C$_{13}$H$_{14}$N$_2$ (P-1, #2) was studied in ML-r2SCAN+rVV10, where its bulk modulus equals 11 GPa.
Mn4Fe8Ge3Si (C2/m) was studied in ML-r2SCAN meta-GGA, where its plasma frequency equals 2.4 eV.
Within ML-r2SCAN+D3, amorphous Sb11Ge5S84 (remark: a learned potential made the glass) is found to have a predicted gap without tail states of 1.9 eV.
Within ML-r2SCAN+U, the HfMn$_2$O$_6$Sn (02-21) surface (R3, #146) is found to have a surface energy of 1.5 J/m2.